| Crystal | Symmetry | Case | Method | Remark | Result |
|---|---|---|---|---|---|
| β-Al0.75Ga1.25O3/β-Al1.25In0.25Ga0.5O3 heterojunction (substrate: β-Al0.5Ga1.5O3(010)) | - | - | an ML model of a dielectric-dependent hybrid + spin-orbit coupling | this method failed a lab check | CBO (second layer relative to the first layer) -0.07 eV |
| Pr2(HPO3)3·H2O | P21/c | N on O's site | ML-r2SCAN with HSE06 band edges | further charges may be stable; 4f levels left out | E(0/1-) - E_VBM 3.33 eV |
| triclinic Zn5Ga12H4S4O37 | P1, #1 | - | ML-HSE | - | predicted band gap E_g 4.75 eV |
| amorphous Te0.47Si0.36Ge0.1Sb0.07 | - | - | ML-r2SCAN+rVV10 | a learned potential made the glass | Young's modulus 26.6 GPa |
| trigonal Ba3Mg3Mn4Br3Cl18 | P-31c, #163 | - | ML-r2SCAN+U+rVV10 | - | electron effective mass m* 12.2 m₀ |
| crystalline TaAlN2/amorphous ZrO2, interfacial oxygen 7 nm⁻² | - | - | ML-r²SCAN | a learned potential made the glass; this method failed a lab check | effective work function (EWF) 4.16 eV |
| In0.8125Ga0.1875As/Hg0.5Zn0.5S0.5Se0.5 heterojunction (substrate: InP(001)) | - | - | ML-HSE06 + spin-orbit coupling | this method failed a lab check | VBO (first layer relative to the second layer) 0.69 eV |
| rhombohedral Nb3V3Sn2 | R32, #155 | - | ML-r²SCAN | - | bulk modulus B_0 150 GPa |
| hexagonal CsZnVTe3 | P-6, #174 | - | ML-r²SCAN | - | E_f -0.76 eV per atom |
| rhombohedral La2Ru | R-3m, #166 | (10-110) surface | ML-r2SCAN+rVV10 | - | vacuum work function 2.66 eV |
| Ba0.5Pb0.5SnO3/AgTa0.25Sb0.75O3 heterojunction (substrate: NaTaO3(001)) | - | - | an ML model of a dielectric-dependent hybrid + spin-orbit coupling | this method failed a lab check | CBO (second layer relative to the first layer) -0.78 eV |
| monoclinic La9ZnCd2S3 | P2, #3 | - | ML-r²SCAN | - | bulk modulus B_0 48.9 GPa |
| monolayer BiOI on Cd(10-10) | - | - | ML-r2SCAN+rVV10 with HSE06 band edges | this method failed a lab check | Schottky barrier Φ_n -0.42 eV |
| Ag2HgSnS4 | I-42m | (001) surface | ML-r²SCAN | - | ionization potential (IP) 5.46 eV |
| film of Co2Si (001) on BiGaO3 (010) | - | - | ML-r2SCAN+rVV10 with HSE06 band edges | this method failed a lab check | Schottky barrier Φ_n 1.00 eV |
| Ti | P63/mmc | dilute Au solute | ML-r²SCAN | - | heat of solution ΔH_sol from the pure element -0.86 eV |